crystal	space group	theory	remark	highest Γ-point phonon frequency [cm⁻¹]
monoclinic PtO(SO₄)	No. 14	ML-r2SCAN+rVV10	without LO-TO splitting	1183